Estimates for ideal, clean interfaces

Crystal & Theory & Remark & Interface separation energy [J/m²] \\
\hline
scandium trialuminide (110) deposited on lanthanum scandate (100) & surrogate r2SCAN+rVV10 & this method failed a lab check: work of separation & 1.96 \\
iron(II,III) oxide (100) deposited on HoRh(111) & surrogate r2SCAN+rVV10 & - & 2.94 \\
niobium digermanide (0001) deposited on MgAl$_{2}$C$_{2}$(0001) & surrogate r2SCAN+rVV10 & this method failed a lab check: work of separation & 1.75 \\
Cmcm Zr3AlN(021) on Cmcm TiSi2(010) & surrogate r2SCAN+rVV10 & - & 3.84 \\
Ti$_{4}$O$_{5}$(100) deposited on rhenium(10-11) & surrogate r2SCAN+rVV10 & - & 4.07 \\
P-6m2 MoP(10-11) on R-3c AlF3(0001) & surrogate r2SCAN+rVV10 & this method failed a lab check: work of separation & 0.59 \\
LaCuO$_{3}$(10-14) deposited on RbLaSe$_{2}$(10-14) & surrogate r2SCAN+rVV10 & this method failed a lab check: work of separation & 1.02 \\
aluminum(111) deposited on Ni$_{3}$Ge(100) & surrogate r2SCAN+rVV10 & - & 5.15 \\